Values estimated by a neural network for real and hypothetical materials.

## YRh2 on CdZnTe2(110)
ML-r²SCAN results
interfacial energy σ: 0.2 J m-2

## dimolybdenum nitride/6H-SiC(000-1) metal-semiconductor junction
ML-r²SCAN results
interfacial energy σ: 1.1 J m-2

## zirconium/4H-SiC(000-1) metal-semiconductor junction
ML-r²SCAN results
interfacial energy σ: -0.7 J m-2

## YIn/beryllium telluride (110) metal-semiconductor junction
ML-r²SCAN results
interfacial energy σ: -0.8 J m-2

## ErAu/In2AsP(110) metal-semiconductor junction
ML-r²SCAN results
interfacial energy σ: -0.5 J m-2

## tantalum disilicide/aluminum antimonide (001) metal-semiconductor junction
ML-r²SCAN results
interfacial energy σ: 1.7 J m-2

## AuIn2/Ga2AsP(001) metal-semiconductor junction
ML-r²SCAN results
interfacial energy σ: 0.8 J m-2

## YZn12/silicon(110) metal-semiconductor junction
ML-r²SCAN results
interfacial energy σ: 0.9 J m-2

## Hf2Pd on GaSb(110)
ML-r²SCAN results
interfacial energy σ: 0.4 J m-2

## V on Ge(111)
ML-r²SCAN results
interfacial energy σ: 0.2 J m-2

## vanadium nitride/cadmium selenide (000-1) metal-semiconductor junction
ML-r²SCAN results
interfacial energy σ: 0.5 J m-2

## LaGa2/InGaP2(001) metal-semiconductor junction
ML-r²SCAN results
interfacial energy σ: -0.1 J m-2

## CoSi2 on InAlP2(001)
ML-r²SCAN results
interfacial energy σ: 1.4 J m-2

## dizirconium silicide/zinc selenide (001) metal-semiconductor junction
ML-r²SCAN results
interfacial energy σ: 0.0 J m-2

## bismuth/cadmium selenide (000-1) metal-semiconductor junction
ML-r²SCAN results
interfacial energy σ: 0.4 J m-2

## LaCo5/InAlAs2(001) metal-semiconductor junction
ML-r²SCAN results
interfacial energy σ: -0.3 J m-2